Approximate values from a learned model (not simulated directly):

## TaNi$_{14}$Pt in P4/mmm, tetragonal
ML-r2SCAN results
formation energy with spin-orbit coupling: -0.06 eV/atom

## Sr$_{2}$La$_{8}$Al$_{2}$Ge$_{4}$Rh$_{7}$ in C2/m, monoclinic
ML-r2SCAN results
daylight through a 10 nm film: 27.7 %